Within ML-r²SCAN, AlPdIrMo (No. 123) is found to have a K0 of 244 GPa.
A V_Ga^0 center in Ga8N7P (No. 216) (gallium chemical potential at its upper limit) was studied in ML-r²SCAN, where its ΔEf equals 6.08 eV.
Within ML-r²SCAN, a pair of Ni_Si and Si_Ni antisite defects in Ni3In2Si5 (No. 72) (charge: 0) is found to have a formation energy of a close antisite pair of 1.16 eV.
PtGa2In2NbScO12 (No. 14) was studied in ML-HSE06, where its electronic dielectric constant equals 4.76.